Rough figures, taken from calculations and perturbed at random.

This section concerns a-Ti$_{0.50}$(Si,Ge)0.50/Si$_{0.5}$Ge$_{0.5}$ interface model 1 with C_Ge in plane 4 (site 3, first shell of 2 Ge and 2 Si), whose shift of the electron barrier in approximate HSE06+SOC is about 0.17 eV.
Based on approximate r2SCAN, the shift of the band offsets (GaAs less Ge) for substitutional C on the Ge site at the GaAs/Ge(001) interface (1.55×10¹⁴ per cm²) is estimated at 0.1 eV.
Going by approximate HSE06, the binding energy (positive if they attract) (Fermi level at the valence band's top) for Ta on Sn's site next to a vacancy of O in rutile SnO2 (P42/mnm) should be -1.2 eV.
Within approximate r2SCAN with HSE06 band edges, the electron barrier for Pt3Zn on c-BN(001) (remark: this method failed its lab check) comes to 3.76 eV.
For a P2$_{1}$ HfZrO$_{4}$(001) [ferroelectric hafnia (100)]/Fm$\bar{3}$m LiCl(100) heterostructure, the approximate r2SCAN+rVV10 with HSE06 band edges conduction offset (film less substrate) is -2.33 eV.
Next is migration of the Ga$_{B}$–v$_{B}$ pair in cubic BAs (#216, zinc-blende, triply negative) (remark: The r2SCAN search in 216 sites also met a path whose top is at only about 3.4 eV), where approximate HSE06 puts the top of the highest hop in which the guest moves at 1.2 eV.
With the approximate r2SCAN functional, the transition level above valence band (0/-1) for the P$_{Se}$ defect in 2H-WSe$_{2}$ works out to about 0.18 eV.
For the electron barrier for Pm-3m HoMg(110) on F-43m BeSe(110) (remark: this method failed a lab check: a barrier's change between two metals on one substrate; 4f levels left out), the approximate r2SCAN+rVV10 with HSE06 band edges value is about 0.77 eV.
